Estimated by a model fitted to DFT

When W substituting for Hf paired with the vanadium interstitial in monoclinic HfO2 (No. 14) is calculated with ML-predicted HSE06 (remark: shallow levels aren't counted), the transition level above valence band (-2/-3) is 5.35 eV.